Machine-learning estimates, not calculations

crystal, theory, W_sep [J/m²]
P63/mmc CuS(0001) on P-3m1 Sc2C(01-11), surrogate r2SCAN+rVV10, 3.44